Machine-learning estimates, not calculations

| crystal | method | remark | work of separation [J/m²] |
|---|---|---|---|
| Fm-3m ScB12(111) on P6322 Ni3N(0001) | surrogate r2SCAN+rVV10 | - | 5.57 |
| Pm-3m SrMnO3(100) on P-43m Cu3TaSe4(100) | surrogate r2SCAN+rVV10 | - | 1.13 |
| monoclinic AlGa3N4 (010) [wurtzite (11-20)] on cubic CuCl (110) | surrogate r2SCAN+rVV10 | - | 0.98 |
| hexagonal NbGe2 (10-11) on hexagonal Co (10-10) | surrogate r2SCAN+rVV10 | - | 3.42 |
| cubic NaI (100) on tetragonal PrOI (001) | surrogate r2SCAN+rVV10 | - | 0.16 |
| P42/mnm CrO2(101) on R-3m Bi(0001) | surrogate r2SCAN+rVV10 | - | 0.81 |
| hexagonal Hf3Al3C5 (0001) on tetragonal MoO2 (101) | surrogate r2SCAN+rVV10 | - | 3.42 |
| tetragonal CuAl2 (110) on cubic NbO (100) | surrogate r2SCAN+rVV10 | - | 3.05 |
| cubic BaMoO3 (111) on cubic TlBr (110) | surrogate r2SCAN+rVV10 | this method failed a lab check: work of separation | 1.17 |
| cubic Ni3Si (111) on cubic Ag (100) | surrogate r2SCAN+rVV10 | - | 2.64 |
| cubic LaCd (111) on hexagonal MoS2 (0001) | surrogate r2SCAN+rVV10 | this method failed a lab check: work of separation | 1.33 |
| P63/mmc Zn(0001) on I-42m Cu2ZnGeSe4(101) | surrogate r2SCAN+rVV10 | this method failed a lab check: work of separation | 0.99 |